These calculated values have been blurred a little, so none is exact.

Method: approximate DFT-r2SCAN; property: E(interstitial in Si₀.₇₅Ge₀.₂₅ bulk) − E(main interface site); structure: interstitial copper at the interface of silicon grown on (001)-oriented Si₀.₇₅Ge₀.₂₅ (1.66×10¹⁴ per cm²) (remark: the alloy is an ordered stand-in); value: 0.16 eV.
If approximate DFT-r2SCAN is used for Bi replacing P at the interface between In₀.₅Al₀.₅P and the In₀.₅Ga₀.₅P(001) substrate (1.55×10¹⁴ per cm²), the resulting energy at the P site in the second atomic layer of In₀.₅Al₀.₅P relative to the main interface site is 0.2 eV.
This section concerns S in place of As or P at the interface of In0.5Ga0.5As on InP(001) (1.43×10¹⁴ per cm²), whose dopant energy on the As sublattice deep inside In₀.₅Ga₀.₅As, relative to the primary interface site in approximate DFT-r2SCAN is about 0.02 eV.
Applied to a substitutional Al impurity (Ge or Si site) at the Si₀.₇₅Ge₀.₂₅-on-Si(001) interface (1.69×10¹⁴ per cm²) (remark: the alloy is an ordered stand-in), approximate DFT-r2SCAN gives the energy on the Si site in the first atomic layer of Si₀.₇₅Ge₀.₂₅ relative to the main interface site as about 0.04 eV.
The approximate DFT-r2SCAN data give the relative energy when substituting for Ge in the bulk-like region of Ge (main interface site = 0) for Al in place of Ge or Si at the interface of Ge on Si(111) (1.95×10¹⁴ per cm²) as -0.01 eV.
For the H interstitial at the interface between Ge and the Si(001) substrate (1.69×10¹⁴ per cm²), the energy of an interstitial at the interface relative to the main interface site expected from approximate DFT-r2SCAN is about 0.0 eV.
For reference, the approximate DFT-r2SCAN energy on the As site in the first atomic layer of In₀.₅Ga₀.₅As relative to the main interface site for a substitutional C impurity (As or P site) at the In₀.₅Ga₀.₅As/InP(001) interface (1.43×10¹⁴ per cm²) is -0.03 eV.
Approximate DFT-HSE06 puts the dopant energy on the Ga sublattice deep inside In₀.₂₅Ga₀.₇₅As, relative to the primary interface site for a substitutional Fe impurity (Ga or In site) at the In₀.₂₅Ga₀.₇₅As/GaAs(001) interface (1.56×10¹⁴ per cm²) at about 0.04 eV.
With the approximate DFT-r2SCAN functional, the relative energy when substituting for Si in the bulk-like region of Si (main interface site = 0) for a substitutional Pb impurity (Ge or Si site) at the Si₀.₅Ge₀.₅-on-Si(110) interface (1.19×10¹⁴ per cm²) (remark: the alloy is an ordered stand-in) works out to about 0.0 eV.
Question: For Bi in place of As at the interface of Al0.25Ga0.75As on GaAs(001) (1.56×10¹⁴ per cm²), what is the E(As site, 4th atomic layer of GaAs) − E(main interface site) in approximate DFT-HSE06? Answer: about 0.0 eV.
For a substitutional B impurity (Al or Ga site) at the AlN/GaN(0001) interface (2.85×10¹⁴ per cm²), the energy on the Ga site in the first atomic layer of GaN relative to the main interface site at the approximate DFT-HSE06 level of theory is 0.01 eV.
With approximate DFT-r2SCAN, the energy at the Si site in the second atomic layer of Si₀.₇₅Ge₀.₂₅ relative to the main interface site for a substitutional Al impurity (Ge or Si site) at the Si₀.₇₅Ge₀.₂₅-on-Si(001) interface (1.69×10¹⁴ per cm²) (remark: the alloy is an ordered stand-in) is 0.0 eV.
The energy at the P site in the sixth atomic layer of InP relative to the main interface site for a substitutional Sb impurity (As or P site) at the In₀.₅Al₀.₅As/InP(001) interface (1.43×10¹⁴ per cm²), according to approximate DFT-r2SCAN, is 0.0 eV.
The predicted dopant energy on the Sb sublattice deep inside GaSb, relative to the primary interface site for S replacing Sb at the interface between InAs and the GaSb(001) substrate (1.33×10¹⁴ per cm²), using approximate DFT-HSE06, is 0.29 eV.
